Approximate values: calculated results with some random noise added.

Based on approximate HSE06, the binding energy (positive if they attract) (between neutral defects) for F on N's site next to interstitial H in wurtzite GaN (P63mc) is estimated at 2.7 eV.
Property: segregation energy (from the interior of In0.5Ga0.5As); system: Al in place of Ga or In at the interface of In0.5Ga0.5As on InP(001) (0.72×10¹⁴ per cm²); approximate r2SCAN value: about -0.15 eV.
Going by approximate r²SCAN with HSE06 band edges, the hole barrier for NbRh/AlGaN2 (000-1) (remark: this method failed its lab check) should be 3.05 eV.
Based on approximate r2SCAN, the binding energy (positive if they attract) (Be_Ga(-1) + Fe_Ga(0) → Be_Ga–Fe_Ga(-1)) for the (Be_{Ga} + Fe_{Ga}) complex in β-Ga2O3 (No. 12) is estimated at about 0.28 eV.
The electron barrier from the first layer into the second that approximate dielectric-dependent hybrid + spin-orbit coupling assigns to β-Al0.25Ga1.75O3/β-Ga2O3 on β-Al0.25Ga1.75O3(010) is about -0.17 eV.
Within the approximate HSE06 approximation, the binding energy (positive if they attract) (between neutral defects) for Y on Hf's site next to Y on Zr's site in HfZrO4 (Pc, an ordered alloy) takes the value about 0.3 eV.
Within approximate r²SCAN (VASP, relaxed, k points: 4), the segregation energy from the bulk for As substituting for Si in plane 4 (site 1, 4 Si neighbors) at the a-Zr0.50Si0.50/Si interface, sample 1 comes to -0.6 eV.
The metastable transition level below conduction band (-2/-3) obtained with approximate HSE06 for the (S_{O} + N_{i}) complex in monoclinic HfO2 (remark: S_O–N_i(-3) may not be converged; S_O–N_i can rearrange into a lower defect; a level of S_O–N_i may be missing) is about 1.82 eV.
Using approximate r²SCAN (VASP, relaxed), we find that the shift of the electron barrier for Sb substituting for Ge in plane 5 (site 3, 2 Ge and 2 Si neighbors) at the a-Ti0.50(Si,Ge)0.50/Si0.5Ge0.5 interface, sample 22 is -1.00 eV.
For Ga in place of Ge or Si at the interface of Si0.5Ge0.5 on Si(001) (1.69×10¹⁴ per cm²) (remark: the alloy is an ordered stand-in), we find the approximate HSE06 segregation energy (from the interior of Si0.5Ge0.5) to be about 0.10 eV.
For phosphorus occupying Ge or Si lattice sites at the interface of Si0.5Ge0.5 on (001)-oriented silicon (incorporated dose: 1.69x10^14 at/cm2) (remark: the alloy is an ordered stand-in), the approximate HSE06 partition energy (inside Si0.5Ge0.5 less inside Si) is 0.10 eV.
For the (S_{O} + Va_{O}) complex in monoclinic HfO2 (remark: a level of S_O–v_O may be missing), the metastable transition level below conduction band (-1/-2) at the approximate HSE06 level of theory is 0.36 eV.
